Estimates, from a fitted model

For each compound: ML-estimated band gap E_g [electron volts]; ML-estimated dielectric constant
K3Mn0.74Zn0.26O3: 1.5 9
K2S0.96Se0.04 (P2_1/c, no. 14): 2.1 5.9
Al0.72In0.28N: 3.8 10
CrAsSe4: 0.74 15
Cs3NbS4: 3.3 7.6
Li2Tl4Te3S3: 1.0 28
Ti0.6V4.4O9: 0.57 32
KSb3(RuO6)2: 1.6 13
In0.34Ga0.66P: 2.1 12
Ca4Si2Sb2Se11: 1.8 18
Ba0.03Cu0.97F2: 3.7 5.6
TiCo0.85Ni0.15Sb: 0.71 31
S0.01Te0.99: 0.37 39
Cs2TiSe3: 1.6 11
WO0.15S0.85Se: 1.7 12
PrAsS4: 2.4 12
Ba3LaSb3O12: 3.8 17
Fe2S3: 0.8 17
RbHg4Ga5S12: 2.6 13
VCoO4 (Pnma, no. 62): 1.5 11
Sr8Si2Se13 (C2/c, no. 15): 2.7 11
Fe1.63Ti0.37O3: 2.0 23
SrCo2O4 (Pnma, no. 62): 1.5 12
Sb4Pd(SeO3)4: 2.3 10
Ho2FeBiO6: 2.0 28
Rb3HoCl6: 6.7 6.0
PbSe0.36O0.64: 0.9 75
Sr3N0.92O0.06Sb0.94As0.06: 1.1 26
CsGdSe2: 3.1 12
NI1.98Cl0.02: 1.5 8.0
Tl2Hg2S3: 2.0 25
Cu1.36Ca0.64O: 2.8 13